Task: estimate the ML-HSE06 + spin-orbit coupling result for the interface of InP$_{0.5625}$As$_{0.4375}$ with In$_{0.625}$Al$_{0.375}$As$_{0.625}$P$_{0.375}$ on a (001) Al$_{0.875}$Ga$_{0.125}$Sb substrate (remark: this method failed a lab check).
Answer: valence band lineup (InAs$_{0.4375}$P$_{0.5625}$ measured from In$_{0.625}$Al$_{0.375}$As$_{0.625}$P$_{0.375}$) 0.00 eV

Q: What does an ML model of the study of a defect (r2SCAN, against HSE06's band edges) give for a substitutional Zr impurity at the Ta site in TiTaN$_{3}$ (space group Ibca) (remark: further charges may be stable)?
A: The mid-gap defect formation energy in the most favourable chemical-potential limit is 1.06 eV.

Q: What does ML-r2SCAN+rVV10 give for CoIn31As32 (space group P-43m)?
A: The elastic shear modulus is 26.4 GPa.

Q: What does an ML model of a learned potential give for non-crystalline Si$_{0.61}$Sr$_{0.21}$Al$_{0.18}$O$_{x}$N$_{y}$ (N/(N+O) = 0.27)?
A: The density (d) is 3.09 g/cc.

Q: What does ML-DFT (r2SCAN) give for Sr$_{4}$MgZn$_{2}$ (space group R-3m)?
A: The predicted VBM–CBM gap is 0.00 eV.

Q: What does ML-r2SCAN, quasi-harmonic to first order give for Bi2CdZnO4BrCl (space group Pm)?
A: The α$_{V}$/3 at 300 K (r2SCAN) is 12.5 ppm/°C.

Task: estimate the ML-HSE06 + spin-orbit coupling result for the interface of Zn$_{0.5}$Hg$_{0.5}$S with Ga$_{0.4375}$In$_{0.5625}$Sb on a (001) InP substrate (remark: this method failed a lab check).
Answer: conduction band lineup (In$_{0.5625}$Ga$_{0.4375}$Sb measured from Hg$_{0.5}$Zn$_{0.5}$S) 0.65 eV

Q: What does ML-r2SCAN with HSE06's shift give for amorphous Ta73Al10Zr9Hf8 oxide (remark: a learned potential made the glass; this method failed a lab check)?
A: The predicted Tauc gap is 4.75 eV.

Q: What does ML-r2SCAN+U give for Al$_{2}$Ga$_{2}$Fe$_{23}$Bi$_{2}$O$_{34}$ (space group P4$_{3}$2$_{1}$2)?
A: The formation enthalpy is -1.68 eV/atom.

Task: estimate the ML-DFT (r2SCAN) result for Na3AgSn2O6 (space group P21).
Answer: elastic shear modulus 43.6 GPa

Q: What does ML-r2SCAN, quasi-harmonic to first order give for Tl$_{6}$Cr$_{5}$Ge$_{9}$Se$_{20}$ (space group Cmcm)?
A: The α$_{V}$/3 at 300 K (r2SCAN) is 18.5 ppm/°C.

Q: What does ML-DFT (r2SCAN) give for K$_{3}$Pd$_{8}$Cd (space group Imm2)?
A: The formation enthalpy is -0.11 eV/atom.

Q: What does ML-r2SCAN+rVV10, quasi-harmonic to first order give for Rb2GeSe3 (space group C2/m)?
A: The α$_{V}$/3 at 300 K (r2SCAN) is 27.4 ppm/°C.

Task: estimate the ML-r2SCAN+D3 result for non-crystalline S$_{49}$Sb$_{37}$Si$_{14}$ (remark: a learned potential made the glass).
Answer: predicted band gap excluding tail states 1.65 eV

Task: estimate the ML-DFT (r2SCAN) result for Sm2TeO6 (space group P212121).
Answer: electron effective mass m* 0.62 mₑ

Q: What does ML-r2SCAN with HSE06 band edges give for the Ca$_{2}$In/zinc sulfide (001) interface (remark: this method failed a lab check)?
A: The n-type SBH is 0.67 eV.